* Sr5Ta2O10 (space group P21): ML-r2SCAN electron band mass 1.1 mₑ
* orthorhombic Cs2SbBr5 (space group Pnma): ML-HSE06 with spin-orbit coupling where it matters electron band mass 1.0 mₑ
* Lu2Mg3O6 (space group Fddd): ML-r2SCAN electron band mass 0.4 mₑ
* triclinic Cs2LiMgInSn3 (space group P-1): ML-r2SCAN electron band mass 0.6 mₑ
* orthorhombic CuGaTeS (space group I212121): ML-r2SCAN electron band mass 0.13 mₑ
* tetragonal NaSnBrF2 (space group P4mm): ML-r2SCAN electron band mass 0.5 mₑ
* cubic Ba2AlRuO6 (space group Fm-3m): ML-r2SCAN electron band mass 1.3 mₑ
* NiGeTeO6 (space group P312): ML-r2SCAN electron band mass 0.3 mₑ
* CaGdAmO4 (space group I4mm): ML-r2SCAN electron band mass 8 mₑ
* Ca5Sn2N6 (space group C2/m): ML-r2SCAN electron band mass 0.3 mₑ
* MgZn3(CO3)4 (space group R-3): ML-r2SCAN electron band mass 0.9 mₑ
* trigonal GaZrO3 (space group P-31m): ML-r2SCAN, without spin-orbit coupling, over all directions electron band mass 0.9 mₑ
* tetragonal ordered Mg0.75Zn0.25InSeN (space group P4122): ML-HSE06 with spin-orbit coupling where it matters, over all directions electron band mass 0.15 mₑ
* tetragonal Rb3AlF6 (space group I4/m): ML-r2SCAN electron band mass 0.5 mₑ
* C10H11NO2 (space group P-1): ML-r2SCAN+rVV10 electron band mass 6 mₑ
* triclinic Ga2TcPO6 (space group P1): ML-r2SCAN+U electron band mass 3 mₑ
* MgZn3S4 (space group C2): ML-r2SCAN electron band mass 0.23 mₑ
* orthorhombic Cs2S2 (space group Pbam): ML-HSE06 with spin-orbit coupling where it matters, over all directions electron band mass 0.8 mₑ
* RaRuTeO6 (space group P312): ML-r2SCAN electron band mass 11 mₑ
* hexagonal Na5AgP2 (space group P63/mmc): ML-r2SCAN+rVV10 electron band mass 0.26 mₑ
* monoclinic C12H9F6N4P (space group P21): ML-r2SCAN+rVV10 electron band mass 6 mₑ
* orthorhombic YNbFe2Bi2 (space group Pmn21): ML-r2SCAN electron band mass 1.1 mₑ
* triclinic CuSiF6 (space group P-1): ML-r2SCAN+U electron band mass 24 mₑ
* monoclinic Cs5LaS4O16 (space group P2/c): ML-r2SCAN electron band mass 18 mₑ
* orthorhombic BaTeS3 (space group Pnma): ML-r2SCAN+rVV10 electron band mass 0.9 mₑ
* triclinic C14H8S4 (space group P-1): ML-r2SCAN+rVV10 electron band mass 3 mₑ
* monoclinic Na3Mg2SbO6 (space group C2/m): ML-r2SCAN, without spin-orbit coupling, over all directions electron band mass 0.4 mₑ
* monoclinic CsSb2 (space group C2/m): ML-r2SCAN+rVV10 electron band mass 0.4 mₑ
* orthorhombic NaScSiO4 (space group Pnma): ML-r2SCAN electron band mass 2.7 mₑ
* orthorhombic Rb2InTiBr6 (space group Immm): ML-r2SCAN+U+rVV10 electron band mass 4 mₑ
* monoclinic Ca4SiI4 (space group C2/m): ML-HSE06 with spin-orbit coupling where it matters electron band mass 0.5 mₑ
* trigonal Cu2GeI4 (space group P-3m1): ML-r2SCAN+rVV10 electron band mass 0.4 mₑ